Estimated by a model fitted to DFT

half-Heusler LiAlSi (110) with a fcc actinium (110) overlayer by estimated r2SCAN+rVV10 (remark: this method failed a lab check: work of separation) -> separation work 1.99 J m⁻²
tetragonal KInTe2 (100) with a rhombohedral Bi2GeTe4 (0001) overlayer by estimated r2SCAN+rVV10 -> separation work 0.23 J m⁻²
C15 YPt2 (110) with an orthorhombic BaPd (010) overlayer by estimated r2SCAN+rVV10 -> separation work 1.94 J m⁻²
cubic silicon (110) with a β′-NbRu (101) overlayer by estimated r2SCAN+rVV10 (remark: this method failed a lab check: work of separation) -> separation work 4.06 J m⁻²
B2 YAg (110) with a cubic LaZn (111) overlayer by estimated r2SCAN+rVV10 -> separation work 1.88 J m⁻²
P41212 SiO2(001) on P4/nmm BaHI(001) by estimated r2SCAN+rVV10 -> separation work 0.56 J m⁻²
1T-PdTe2 (0001) with a hexagonal niobium diboride (0001) overlayer by estimated r2SCAN+rVV10 -> separation work 2.84 J m⁻²
α-MoGe2 (001) with a hexagonal hafnium (10-10) overlayer by estimated r2SCAN+rVV10 -> separation work 3.99 J m⁻²
cubic rubidium iodide (110) with a rhombohedral boron subphosphide (10-11) overlayer by estimated r2SCAN+rVV10 -> separation work 0.74 J m⁻²
hexagonal Pt2Si3 (0001) with a hexagonal Nb2AlC (0001) overlayer by estimated r2SCAN+rVV10 -> separation work 4.4 J m⁻²
P21/m TaSe3(10-1) on R-3m KErS2(0001) by estimated r2SCAN+rVV10 (remark: this method failed a lab check: work of separation) -> separation work 0.34 J m⁻²
orthorhombic Cs2P3 (001) with a fcc rhodium (100) overlayer by estimated r2SCAN+rVV10 (remark: this method failed a lab check: work of separation) -> separation work 0.61 J m⁻²
film of lithium (110) on Zr-ended strontium zirconate (010) (orthorhombic perovskite structure) by estimated r2SCAN+rVV10 (remark: this method failed a lab check: a work of adhesion's change between two substrates) -> ideal work of separation (W_sep) 1.07 J m⁻²
P4/nmm LaOBr(001) on Fm-3m KF(100) by estimated r2SCAN+rVV10 -> separation work 0.15 J m⁻²
tetragonal ditantalum boride (001) with a cubic iron (110) overlayer by estimated r2SCAN+rVV10 -> separation work 5.09 J m⁻²
P63/mmc Zr(10-11) on Pnma LaScO3(100) by estimated r2SCAN+rVV10 (remark: this method failed a lab check: work of separation) -> separation work 2.14 J m⁻²
I4/mmm In(110) on P63/mmc Nb2AlC(10-10) by estimated r2SCAN+rVV10 -> separation work 1.83 J m⁻²
cubic argon (111) with a cubic boron phosphide (100) overlayer by estimated r2SCAN+rVV10 -> separation work 0.11 J m⁻²
hexagonal nickel arsenide (10-10) with a hexagonal vanadium aluminum carbide (0001) overlayer by estimated r2SCAN+rVV10 -> separation work 3.68 J m⁻²
cubic TiRu (110) with a monoclinic CuAl (11-2) overlayer by estimated r2SCAN+rVV10 -> separation work 3.87 J m⁻²
bcc tungsten (110) with a tetragonal pentatantalum trisilicide (211) overlayer by estimated r2SCAN+rVV10 -> separation work 5.15 J m⁻²
L12 VRh3 (100) with an orthorhombic platinum monogermanide (001) overlayer by estimated r2SCAN+rVV10 -> separation work 3.85 J m⁻²
cubic LaPd3 (110) with a cubic YPt3 (100) overlayer by estimated r2SCAN+rVV10 -> separation work 3.51 J m⁻²
Pd(001) on Mo5Si3(101) (W5Si3 structure) by estimated r2SCAN+rVV10 (remark: this method has passed no lab check, and failed one on pairs that react) -> ideal work of separation (W_sep) 4.3 J m⁻²